Fr3Sr10Ca2Zn6H41Pd (P-1) by ML-r²SCAN => incompressibility 31.0 GPa
monolayer GaS on ZrN(100) by ML-r2SCAN+rVV10 => unrelaxed W_sep 1.45 J m⁻²